Approximate values: calculated results with some random noise added.

Evaluating the ΔEm for 3D migration for V_Ga-mediated Ti_Ga diffusion in zinc blende gallium phosphide (F-43m, q=-2) with approximate r2SCAN gives 1.9 eV.
For the ZnSe/MgS heterojunction, (110) orientation, at the in-plane lattice constant of GaAs, approximate HSE06+SOC gives the barrier height for holes going from ZnSe to MgS as 1.53 eV.
Applied to a complex of a zinc atom occupying a tin lattice site and a hydrogen interstitial defect (Zn_Sn–H_i) in cassiterite (tin dioxide), approximate HSE06 gives the pairing energy (positive means attraction) for neutral defects as 3.62 eV.
At the approximate r2SCAN level, the E_seg (relative to bulk Si0.75Ge0.25) for Zn_Ge or Zn_Si at the Si0.75Ge0.25/Si(110) interface (1.19×10¹⁴ atoms/cm²) (remark: the alloy is an ordered stand-in) is 0.02 eV.
The table lists the approximate r2SCAN upper bound on the 3D migration barrier for migration of the phosphorus interstitial in rutile tin dioxide (P4_2/mnm, q=+5) (remark: r2SCAN's barrier changed by +0.60 eV from the smaller supercell to the larger, so it may not be converged in the cell's size) as 3.54 eV.
For the pairing energy (positive means attraction) for (F_O-V_Ga)^+1 from F_O^+1 + V_Ga^0 for F on O's site next to a vacancy of Ga in β-Ga2O3 (C2/m) (remark: v_Ga can rearrange into a lower defect), the approximate r2SCAN value is 1.16 eV.
For Co(0001) on Al2SiO5(001) (andalusite structure), the n-SBH at the approximate r2SCAN+rVV10 with HSE06 band edges level of theory is 3.6 eV.
We consider migration of the hydrogen interstitial in rock salt titanium carbide (Fm-3m), for which the approximate r2SCAN ΔEm for 3D migration is 1.10 eV.
Estimated barrier height for electrons going from MgTi2O5 to Ca2Sn for the Ca2Sn(100) (Pnma)/MgTi2O5(110) (Cmcm) interface (approximate r2SCAN+rVV10 with HSE06 band edges): about -0.21 eV.
Going by approximate HSE06, the pairing energy (positive means attraction) for (Hf_Y-N_O)^+3 from Hf_Y^+1 + N_O^+2 for a complex of a hafnium atom occupying an yttrium lattice site and a nitrogen atom occupying an oxygen lattice site (Hf_Y–N_O) in cubic yttrium oxide should be about -0.61 eV.
System: the InAs/Ga0.625Al0.375Sb heterojunction, (110) orientation, at the in-plane lattice constant of InAs; functional: approximate HSE06+SOC; barrier height for electrons going from InAs to Al0.375Ga0.625Sb: 1.17 eV.
As for a complex of a fluorine atom occupying an oxygen lattice site and a sulfur atom occupying an oxygen lattice site (F_O–S_O) in alpha-quartz silica (P3_221) (remark: the host may rearrange around F_O(0)), the pairing energy (positive means attraction) for neutral defects with approximate HSE06 comes out at 0.5 eV.
Result for N_Ge or N_Si at the Si0.75Ge0.25/Si(001) interface (0.84×10¹⁴ atoms/cm²) (remark: another sort of site lies lower; the alloy is an ordered stand-in; a nearly equal site gives another shift), approximate r2SCAN level, E_seg (relative to bulk Si0.75Ge0.25): 0.01 eV.
The table lists the approximate r2SCAN with HSE06 band edges p-SBH for the ZrB12/AlGaN2(0001) interface (remark: this method failed its lab check) as about 1.44 eV.
The approximate HSE06 result for the metastable (+3/+2) CTL above the VBM of Cl on O's site next to F on O's site in monoclinic ZrO2 (P21/c) is 0.04 eV.
